These calculated values have been blurred a little, so none is exact

Calculations on a Mg–Sc defect pair (Mg_Hf–Sc_Hf) in m-HfO2 with approximate hybrid DFT (HSE06) yield an association energy for n-type limit, E_F = E_c (energy cost of separating the pair) of -0.22 eV.